Machine-learning estimates, not calculations

ML-estimated r2SCAN+rVV10 gives the FeGa₃(111)/InAs(111)A interface a work of separation of 1.7 J/m².

ML-estimated r2SCAN+rVV10 predicts that the NbSe₃(001)/Mg₂Si(110) interface (remark: this method failed a lab check: work of separation) has a work of separation of 0.8 J/m².

ML-estimated r2SCAN+rVV10 gives Sr(111) on ZnO(10−10) (wurtzite structure) (remark: this method failed a lab check: a work of adhesion's change between two substrates) a work of separation of 1.5 J/m².

ML-estimated r2SCAN+rVV10 gives the Ta₂Si(211)/Pt₂Si(101) interface a work of separation of 3.5 J/m².

ML-estimated r2SCAN+rVV10 gives the TaAs(103)/Sr₂PdO₃(001) interface (remark: this method failed a lab check: work of separation) a work of separation of 0.6 J/m².

ML-estimated r2SCAN+rVV10 predicts that Cmcm ZrSi(010) on I4/mmm NbGa3(101) has a work of separation of 2.8 J/m².

ML-estimated r2SCAN+rVV10 predicts that the ZrC(100)/KCuO₂(010) interface (remark: this method failed a lab check: work of separation) has a work of separation of 0.3 J/m².

ML-estimated r2SCAN+rVV10 predicts that P63/mmc Tm(10-11) on P-62m SrAs(10-10) (remark: this method failed a lab check: work of separation) has a work of separation of 1.8 J/m².

ML-estimated r2SCAN+rVV10 predicts that I-42m V3S(110) on Pnma YF3(010) (remark: this method failed a lab check: work of separation) has a work of separation of 0.7 J/m².

ML-estimated r2SCAN+rVV10 gives the Hf(101̄1)/YPO₄(110) interface (remark: this method failed a lab check: work of separation) a work of separation of 1.6 J/m².

ML-estimated r2SCAN+rVV10 predicts that I4/mmm Sr2TiO4(001) on P-4m2 HgCdTe2(100) [zincblende (110)] has a work of separation of 0.4 J/m².

ML-estimated r2SCAN+rVV10 predicts that an Ag(001) coating on β-YF3-type YF₃(010) (remark: this method failed a lab check: a work of adhesion's change between two substrates) has a work of separation of 0.4 J/m².

ML-estimated r2SCAN+rVV10 predicts that Pm-3m Ti3AlN(110) on P3121 BaZnO2(01-12) (remark: this method failed a lab check: work of separation) has a work of separation of 2.8 J/m².

ML-estimated r2SCAN+rVV10 gives the V₂GaC(0001)/Ni₃Sn₄(100) interface a work of separation of 3.7 J/m².

ML-estimated r2SCAN+rVV10 gives the Ni₃Si(100)/Nb₃Se₄(112̄0) interface a work of separation of 2.1 J/m².

ML-estimated r2SCAN+rVV10 gives I41/amd NbBO4(110) on I41/amd TiO2(101) a work of separation of 0.6 J/m².